SrCa20Mg3Au8 [Immm] by ML-r2SCAN => DFT+SOC formation energy -0.5 eV per atom
AsNbO2NCl3 [P63] by ML-r2SCAN+rVV10 => mean atomic volume 21 Å³ per atom
Ba2Co2Ir15 [R-3m] by ML-r2SCAN => ωp,max 3.0 eV
RhSiSe [P213] by ML-r2SCAN => hole-polaron mass m_pol 0.7 m0